Crystal; Symmetry; Theory; Total (electronic + ionic) dielectric constant
orthorhombic potassium cadmium trichloride (KCdCl₃); Pnma, no. 62; ML-r²SCAN and r²SCAN+rVV10; 7.2
monoclinic bismuth copper oxide (BiCu₂O₃); P2₁/m, no. 11; ML-r²SCAN+U and HSE06; 16.0
tetragonal beryllium tin antimonide (BeSnSb₂); I4̄2d, no. 122; ML-r²SCANh; 14.0
orthorhombic lithium calcium phosphide (LiCaP); Imm2, no. 44; ML-DFT-r2SCAN; 16.0
monoclinic Ca₄Te₂SeS₄; C2/m, no. 12; ML-r²SCAN and r²SCAN+rVV10; 19.0
orthorhombic tin monoxide (SnO); P2₁2₁2₁, no. 19; ML-r²SCANh; 13.0
triclinic HgMgSi₂As₄; P1, no. 1; ML-HSEsol; 13.1
rhombohedral Sc₆Bi₂Se₉S₃; R3m, no. 160; ML-r²SCAN and r²SCAN+rVV10; 24.9
NiV2O5; P-1; ML-r²SCAN+U and HSE06; 17.9
orthorhombic barium erbium silver selenide (BaErAgSe₃); Cmcm, no. 63; ML-r²SCAN and r²SCAN+rVV10; 15.1
trigonal lutetium oxysulfide (Lu₂O₂S); P3̄m1, no. 164; ML-r²SCAN+U and HSE06; 12.7
monoclinic K₃Yb(PO₄)₂; C2/m, no. 12; ML-DFT-r2SCAN; 9.1
orthorhombic cesium mercury antimonide (CsHgSb); Pbca, no. 61; ML-DFT-HSE06; 13.5
triclinic potassium scandium zirconium sulfide (K₃Sc₃ZrS₈); P1̄, no. 2; ML-r²SCAN+rVV10 and HSE06; 15.2
monoclinic niobium cobalt oxide (Nb₃Co₄O₁₂); C2, no. 5; ML-r²SCAN+U and HSE06; 24.3
W2S4(P2S7); C2221; ML-r²SCAN+U; 5.57
orthorhombic lead bismuth selenide (PbBiSe₃); Pccn, no. 56; ML-r²SCANh; 49.1
tetragonal cesium cobalt telluride (CsCoTe₂); I4̄2d, no. 122; ML-HSEsol; 12.0
ZrP2O7; R-3; ML-r²SCAN+U+rVV10; 7.8
orthorhombic NaGdTaNbO₇; Imma, no. 74; ML-DFT-r2SCAN; 82
orthorhombic lithium erbium titanium oxide (LiErTi₂O₆); Pmn2₁, no. 31; ML-r²SCANh; 52.3
orthorhombic calcium magnesium oxide (CaMgO₂); Pnma, no. 62; ML-r²SCAN0; 12.3
orthorhombic perovskite neodymium scandate; -; ML-PBE0; 23.9
rhombohedral aluminum molybdenum oxide (Al₆MoO₁₂); R3̄, no. 148; ML-DFT-HSE06; 26.6